Properties predicted by machine learning for known or invented materials (not simulated directly)

We ran ML-r²SCAN on Ca₇MgVAtO₁₄ in C2/c and found that its polaron-renormalized hole effective mass is 10 m0.